A fitted model's guesses:

ML-r2SCAN+rVV10 gives Pm-3m ThRh3(100) on Pm-3m BaSnO3(100) (remark: this method failed a lab check) a work of separation of 3.1 J/m². ML-r2SCAN meta-GGA gives MgRuYb4 [P2/m] a formation energy of -0.1 eV per atom. ML-r2SCAN+rVV10 with HSE06 band edges predicts that a Ti₂AlN (0001)/magnesium indium sulfide (100) Schottky contact (remark: this method failed a lab check) has an electron barrier of 0.4 eV. ML-r2SCAN+rVV10 gives the barium oxide (100)/silver thiophosphate (010) interface (remark: this method failed a lab check) a work of separation of 0.5 J/m². ML-r2SCAN+rVV10 gives a (010)-oriented surface of orthorhombic In₂HfSnS₆ [Pmc2₁] an ionization energy of 6.0 eV. ML-r2SCAN meta-GGA gives monoclinic TiVMn₂As₄ [P2/m] a plasma frequency of 3.1 eV. ML-r2SCAN meta-GGA predicts that orthorhombic BiVTeO₆ [P2₁2₁2] has a formation energy of -1.8 eV per atom. ML-r2SCAN+rVV10 predicts that triclinic Mo₃W₂Se₅S₂₄ [P1] has a hole mass of 4 m_e. ML-r2SCAN+rVV10 predicts that scandium (0001) on divanadium carbide (110) (remark: this method failed a lab check) has a work of separation of 3.8 J/m². ML-HSE06+SOC gives In₀.₁₈₇₅Al₀.₆₂₅Ga₀.₁₈₇₅N/zinc oxide, strained to ZnO (0001) (remark: this method failed a lab check) an electron barrier from the first layer into the second of -0.6 eV. ML-HSE06 hybrid DFT predicts that a Sn interstitial in monoclinic Sr₂Sn₃O₈ [C2/m] (remark: further charges may be stable) has a transition level above valence band (0/-1) of 4.1 eV. ML-r2SCAN with HSE06's shift gives Hf₀.₈₄La₀.₀₉Al₀.₀₇O₁.₉₂ glass (remark: a learned potential made the glass; this method failed a lab check) an estimated Tauc gap of 5.5 eV.